Values estimated by a neural network for known or invented materials (not calculations)

Calculations on TlCeTe2 [R-3m, rhombohedral] with ML-r2SCAN+rVV10 yield an electron effective mass of 15.2 m_e.
With ML-r2SCAN+rVV10 with HSE06 band edges, we obtain for Pm-3m Ca3SnO(110) on F-43m InAs(100) a valence offset (film less substrate) of 0.98 eV.
Calculations on the (100) facet of SmAlO3 perovskite (from the bulk band edges) with ML-HSE06 (remark: 4f levels left out) yield an ionization potential of 7.76 eV.
Calculations on glassy germanium-tellurium-selenium (36 at.% Ge, 49 at.% Te and 15 at.% Se) with ML-r2SCAN+rVV10 (remark: a learned potential made the glass) yield a Young's modulus of 22.0 GPa.
With ML-r2SCAN, we obtain for the (100) facet of Ti5Fe6Ga [Cmmm, orthorhombic] a surface energy of 2.59 J/m2.
With ML-r2SCAN+rVV10, we obtain for the (10-17) facet of Ba4MgSe5 [R-3m, rhombohedral] (from the bulk band edges) an ionization potential of 4.48 eV.
With ML-r2SCAN, we obtain for a neutral S vacancy (V(S)) in PbCr3S4 [P-1, triclinic] (S-rich) a formation energy of 2.93 eV.
With ML-r2SCAN+rVV10 with HSE06 band edges, we obtain for WSi2N4 monolayer in contact with WSi2 (110) (remark: this method failed a lab check) an electron barrier of 0.98 eV.
Calculations on the Ga self-interstitial (Ga(i)) in GaB3O6 [C2/c, monoclinic] with ML-r2SCAN with HSE06 band edges (remark: further charges may be stable) yield a transition level above valence band (0/-1) of 5.17 eV.
With ML-r2SCAN, we obtain for a neutral Rh vacancy (V(Rh)) in ordered MnRhIrGe0.25Si0.75 [P-43m, cubic] (Rh-rich) a formation energy of 0.53 eV.
Calculations on the TiN/ZnSe (110) contact with ML-r2SCAN yield an interface energy of 1.57 J/m².
With ML-r2SCAN+rVV10, we obtain for glassy Si22.4Zr9.3Y5.6O43.8N18.8 (remark: a learned potential made the glass) a density of 3.82 g/cm³.
With ML-r2SCAN+rVV10, we obtain for K2Hf2AlCrS8 [P-1, triclinic] (at 300 K) an isotopically pure lattice thermal conductivity of 2.10 W/(m K).
Calculations on LaZn5 (10-10)/trigonal Si3N4 (10-10) with ML-r2SCAN+rVV10 (remark: this method failed a lab check) yield a work of separation of 2.91 J/m².
Calculations on Ru (0001) on rutile-type IrO2 (100) with ML-r2SCAN+rVV10 (remark: this method failed a lab check) yield a work of separation of 3.44 J/m².
Calculations on monolayer Sb2Te3 on Pb(110) with ML-r2SCAN+rVV10 yield a unrelaxed work of separation of 0.47 J/m².
With ML-r2SCAN+rVV10 with HSE06 band edges, we obtain for Ba-site Sr (Sr(Ba)) in BaMg2Bi2 [P-3m1, trigonal] (remark: further charges may be stable) a transition level above valence band (+1/0) of 0.01 eV.
With ML-r2SCAN, we obtain for Sc4CuGa2 [R-3m] a shear modulus of 44.1 GPa.
With ML-r2SCAN on a learned potential's paths, we obtain for migration of the H vacancy in RbBr·H2O [Cmcm, orthorhombic] (ion charge: 1, path: the easiest) a migration barrier of 0.31 eV.
With ML-r2SCAN+rVV10, we obtain for glassy silicon-tellurium-selenium (42 at.% Si, 36 at.% Te and 22 at.% Se) (remark: a learned potential made the glass) a formation energy of -0.09 eV/atom.
Calculations on Er3InS6 [Pnnm, orthorhombic] with ML-r2SCAN (remark: without LO-TO splitting) yield a highest zone-center phonon of 376 cm-1.
With ML-r2SCAN, we obtain for ordered Mg0.5Cd0.5Zr [P4mm, tetragonal] an estimated band gap of 0.00 eV.
Calculations on DyAlO3 [I4/mcm, tetragonal] with ML-HSE06 (remark: 4f levels left out) yield an estimated band gap of 6.17 eV.
Calculations on a largely disordered HfIr/amorphous Al2O3 stack with ML-r2SCAN (remark: a learned potential made the glass; this method failed a lab check) yield an effective work function of 3.87 eV.
With ML-r2SCAN+rVV10, we obtain for C8H24AsZnSi2 [P-1, triclinic] a hole mass of 7.8 m_e.
With ML-HSE06+SOC, we obtain for the In0.4375Ga0.5625As0.75Sb0.25/In0.6875Ga0.3125P heterojunction (substrate: InP(001)) (remark: this method failed a lab check) a hole barrier from the first layer into the second of 0.62 eV.
With ML-r2SCAN, we obtain for MnPd2P4 [I4/mmm, tetragonal] a bulk modulus of 120 GPa.
Calculations on Na3La3SnP6O22 [P2_1/c, monoclinic] with ML-r2SCAN yield an electron effective mass of 20.9 m_e.
Calculations on MgGe2TeSe2 [Immm] with ML-HSE06 yield an electronic permittivity of 21.6.
With ML-r2SCAN+rVV10, we obtain for Al (001) on rhombohedral trifluoride-type AlF3 (11−20) (remark: this method failed a lab check) a work of separation of 0.22 J/m².
Calculations on glassy Ta13.6Si11.6Al8O62.1N4.7 with ML-r2SCAN (remark: a learned potential made the glass) yield a formation energy of -2.81 eV/atom.
With ML-r2SCAN, we obtain for an amorphous SiO2–HfO2 dielectric stack incorporating a layer of Sc–Te–O with cation fractions of 50% Sc and 50% Te (remark: a learned potential made the glass; this method failed a lab check; the HfO2 is largely crystalline) a threshold shift of -0.478 V.